Machine-learning estimates for possibly hypothetical materials (not simulated directly).

At the ML-r2SCAN+rVV10 level, hexagonal AcBi [P6₃/mmc, hexagonal] shows an estimated band gap of 0.03 eV.
At the ML-r²SCAN level, SrRb2SnSe4 [C2221] shows an estimated band gap of 2.33 eV.
According to ML-r²SCAN, orthorhombic IrNi₂Au [Pmmm, orthorhombic] has an estimated band gap of 0.00 eV.
At the ML-r²SCAN level, monoclinic Ta₂Si₄TcMo₂ [C2/m, monoclinic] shows an estimated band gap of 0.00 eV.
According to ML-r²SCAN, trigonal Sc₂Pt₂In₃Ga [P3m1, trigonal] has an estimated band gap of 0.00 eV.
At the ML-r2SCAN+rVV10 level, orthorhombic Cu₂GeSeS₂ [Imm2, orthorhombic] shows an estimated band gap of 0.09 eV.
At the ML-GGA-PBEsol level, monoclinic Au₂HfSe₃ [Cc, monoclinic] shows an estimated band gap of 0.53 eV.
At the ML-r²SCAN level, tetragonal RuPd₄Zn₅ [P4/mmm, tetragonal] shows an estimated band gap of 0.00 eV.
According to ML-r2SCAN+rVV10, monoclinic Sr₂In₂Ga [C2/c, monoclinic] has an estimated band gap of 0.00 eV.
According to ML-r²SCAN, monoclinic Sr₁₀Mn₂InPd₉Au₄ [P2₁/m, monoclinic] has an estimated band gap of 0.00 eV.
At the ML-r2SCAN+U level, Ta5Cr(VO4)6 [R3] shows an estimated band gap of 0.84 eV.
According to ML-r²SCAN, tetragonal MgCu₄As₂ [P4₂/mnm, tetragonal] has an estimated band gap of 0.00 eV.
At the ML-GGA-PBEsol level, HfMoWC3 [P-42m] shows an estimated band gap of 0.00 eV.
According to ML-r²SCAN, monoclinic Cs₂CrFe₄Ag₂S₉ [Cm, monoclinic] has an estimated band gap of 0.70 eV.
At the ML-r²SCAN level, orthorhombic Na₃Ti₂CrB₆PbN₁₄ [I2₁2₁2₁, orthorhombic] shows an estimated band gap of 0.10 eV.
According to ML-r2SCAN+U, cubic SnAs₂O₇ [Pa3̄, cubic] has an estimated band gap of 3.38 eV.
At the ML-r²SCAN level, triclinic Ta₃Zn₁₄Si₈Ag₂Pd₂ [P1̄, triclinic] shows an estimated band gap of 0.00 eV.
At the ML-r2SCAN+rVV10 level, Mg2Ta3Ga3Pb4Cl30 [R-3] shows an estimated band gap of 1.45 eV.
At the ML-r2SCAN+rVV10 level, orthorhombic CsPrMgTe₃ [Cmcm, orthorhombic] (remark: 4f levels left out) shows an estimated band gap of 1.95 eV.
According to ML-GGA-PBEsol, Li16Zn5Al11 [F-43m] has an estimated band gap of 0.00 eV.
At the ML-r2SCAN+rVV10 level, monoclinic K₅Ba₆SnAs₃P₆ [P2₁/c, monoclinic] shows an estimated band gap of 0.89 eV.
At the ML-r²SCAN level, cubic FeCoRuIr [F4̄3m, cubic] shows an estimated band gap of 0.00 eV.
According to ML-r²SCAN, orthorhombic Cr₃BO₆ [Pnma, orthorhombic] has an estimated band gap of 2.25 eV.
At the ML-r2SCAN+U+rVV10 level, V2MoO7 [Imm2] shows an estimated band gap of 0.39 eV.
According to ML-r2SCAN+rVV10, monoclinic Na₇In₇GaSeCl₂₉ [C2, monoclinic] has an estimated band gap of 2.98 eV.
At the ML-r²SCAN level, Nb2Cd4HgO12 [I422] shows an estimated band gap of 1.05 eV.
At the ML-r2SCAN+U level, triclinic Zr₄MgW₂O₁₂ [P1̄, triclinic] shows an estimated band gap of 2.32 eV.
At the ML-r2SCAN+rVV10 level, BaCdO2 [Pnma] shows an estimated band gap of 1.56 eV.
At the ML-r2SCAN+rVV10 level, rhombohedral Sr₈RhP₃I₄ [R3̄m, rhombohedral] shows an estimated band gap of 1.82 eV.
At the ML-r²SCAN level, Sr2Sc2As2O [I4/mmm] shows an estimated band gap of 0.00 eV.
At the ML-r²SCAN level, orthorhombic Ta₄GaC₂P [Amm2, orthorhombic] shows an estimated band gap of 0.00 eV.
At the ML-r²SCAN level, cubic PuFe₂ [Fd3̄m, cubic] shows an estimated band gap of 0.00 eV.